* Ti2Ta3Pt4 in P21/c: ML-r²SCAN intraband plasma frequency 2.37 eV
* ScAlO3(001) (Pnma)/Cu2GeS3(010) (Cc) interface: ML-r2SCAN+rVV10 with HSE06 band edges valence-band offset (film minus the substrate) -3.07 eV
* Au8Ga2Sb in No. 12: ML-r²SCAN intraband plasma frequency 5.43 eV
* Al2Ge2Y in No. 8: ML-r²SCAN predicted band gap 0.00 eV